According to ML-HSE, Cs4Na3Ta3Sn4O15 [R3c] has a predicted Eg of 3.8 eV.

According to ML-HSE, rhombohedral Na2LiScCl6 [#146] has a predicted Eg of 5.7 eV.

According to ML-G0W0 with spin-orbit coupling, orthorhombic Zn5BeCl4I4 [#16] has a predicted Eg of 4.1 eV.

According to ML-HSE, monoclinic Ta6Te2Co [#12] has a predicted Eg of 0.0 eV.

At the ML-HSE level, La3VWO6S3 [P63/m] shows a predicted Eg of 2.1 eV.

According to ML-HSE, orthorhombic Tl4MnCl6 [#65] has a predicted Eg of 3.6 eV.

At the ML-DD-RSH-CAM with spin-orbit coupling level, orthorhombic Ba2SeBr2 [#62] shows a predicted Eg of 4.3 eV.

According to ML-HSEsol, tetragonal Al2PN [#122] has a predicted Eg of 2.3 eV.

According to ML-HSE, rhombohedral NdZn3P3 [#148] (remark: 4f levels left out) has a predicted Eg of 1.1 eV.

According to ML-HSE, triclinic Rb2Ba5Tl3Se5F5 [#2] has a predicted Eg of 2.5 eV.

At the ML-HSE level, monoclinic HgZnTe2 [#14] shows a predicted Eg of 1.3 eV.

According to ML-HSE, La2NiBi4 [P-4m2] has a predicted Eg of 0.0 eV.

At the ML-HSE level, monoclinic TlLa15O24 [#6] shows a predicted Eg of 3.7 eV.

At the ML-HSE level, ZnI2·4H2O [P21/c] shows a predicted Eg of 4.6 eV.

At the ML-HSE level, monoclinic Fe3InC2O4F12 [#8] shows a predicted Eg of 4.1 eV.

According to ML-DD-RSH-CAM with spin-orbit coupling, cubic MgZn3Te4 [#215] has a predicted Eg of 2.6 eV.